{"compound": "amorphous Si63Co29Ge8 oxynitride with 25% N", "method": "ML-r²SCAN+rVV10", "remark": "a learned potential made the glass", "Young modulus [GPa]": 99}
{"compound": "amorphous Lu55P30Al15 oxide", "method": "ML-r²SCAN+rVV10", "remark": "a learned potential made the glass", "Young modulus [GPa]": 95}
{"compound": "amorphous Co69Hf22B9", "method": "ML-r²SCAN", "remark": "a learned potential made the glass; the modulus is about 15% above a fully relaxed glass's", "Young modulus [GPa]": 146}
{"compound": "amorphous silicon-selenium (20 at.% Si and 80 at.% Se)", "method": "ML-r²SCAN+rVV10", "remark": "a learned potential made the glass", "Young modulus [GPa]": 11.3}
{"compound": "amorphous Ta0.62Al0.21Hf0.17Ox", "method": "ML-r²SCAN+rVV10", "remark": "a learned potential made the glass", "Young modulus [GPa]": 105}
{"compound": "amorphous W88Cu8Hf4", "method": "ML-r²SCAN", "remark": "a learned potential made the glass; the modulus is about 15% above a fully relaxed glass's", "Young modulus [GPa]": 208}
{"compound": "amorphous YLaBOx (Y:La:B = 66:30:4)", "method": "ML-r²SCAN+rVV10", "remark": "a learned potential made the glass", "Young modulus [GPa]": 96}
{"compound": "amorphous Hf-Si-Sc-O-N (cation ratio Hf:Si:Sc = 58:23:19, N/(N+O) = 0.5)", "method": "ML-r²SCAN+rVV10", "remark": "a learned potential made the glass", "Young modulus [GPa]": 155}
{"compound": "amorphous In0.47Zn0.29Ta0.17Sn0.07Ox", "method": "ML-r²SCAN+rVV10", "remark": "a learned potential made the glass", "Young modulus [GPa]": 104}
{"compound": "amorphous Si-La-O-N (cation ratio Si:La = 80:20, N/(N+O) = 0.47)", "method": "ML-r²SCAN+rVV10", "remark": "a learned potential made the glass", "Young modulus [GPa]": 124}
{"compound": "amorphous Si–P–Se (35 at.% Si, 4 at.% P and 61 at.% Se)", "method": "ML-r²SCAN+rVV10", "remark": "a learned potential made the glass", "Young modulus [GPa]": 15.6}
{"compound": "amorphous Te0.74Nb0.19Al0.07Ox", "method": "ML-r²SCAN+rVV10", "remark": "a learned potential made the glass", "Young modulus [GPa]": 52.1}